Surrogate-model predictions

Task: estimate the ML-estimated r²SCAN+rVV10 result for CaMg2Sb2(0001) covered by MnSb(10-10) (remark: this method failed a lab check: work of separation).
Answer: ideal work of separation (W_sep) 0.59 J m⁻²

Q: What does ML-estimated r²SCAN+rVV10 give for Pc Ag2ZnSiS4(010) on Pmn21 Cu2MgSiS4(010)?
A: The ideal work of separation (W_sep) is 0.77 J m⁻².

Q: What does ML-estimated r²SCAN+rVV10 give for Al(111) covered by Ru2Si(010)?
A: The ideal work of separation (W_sep) is 3.86 J m⁻².

Q: What does ML-estimated r²SCAN+rVV10 give for YRh2(110) covered by Dy(0001)?
A: The ideal work of separation (W_sep) is 3.56 J m⁻².

Q: What does ML-estimated r²SCAN+rVV10 give for Cs2PtC2(11-20) covered by ZrN(100) (remark: this method failed a lab check: work of separation)?
A: The ideal work of separation (W_sep) is 1 J m⁻².

Q: What does ML-estimated r²SCAN+rVV10 give for ScSi(001) covered by LaRh(010)?
A: The ideal work of separation (W_sep) is 1.44 J m⁻².

Q: What does ML-estimated r²SCAN+rVV10 give for MgBe2N2(0001) covered by RbDyS2(0001)?
A: The ideal work of separation (W_sep) is 0.21 J m⁻².

Task: estimate the ML-estimated r²SCAN+rVV10 result for TiRu(110) covered by Zr3Al3C5(0001).
Answer: ideal work of separation (W_sep) 3.3 J m⁻²

Q: What does ML-estimated r²SCAN+rVV10 give for Sr3SnO(100) covered by K(110)?
A: The ideal work of separation (W_sep) is 0.62 J m⁻².

Task: estimate the ML-estimated r²SCAN+rVV10 result for InTaO4(11-1) covered by Mo3Si(100) (remark: this method failed a lab check: work of separation).
Answer: ideal work of separation (W_sep) 1.91 J m⁻²

Task: estimate the ML-estimated r²SCAN+rVV10 result for Ca2Al2O5(010) covered by tetragonal HfO2(001).
Answer: ideal work of separation (W_sep) 2.09 J m⁻²

Q: What does ML-estimated r²SCAN+rVV10 give for PtGe2(110) covered by W2C(010)?
A: The ideal work of separation (W_sep) is 2.99 J m⁻².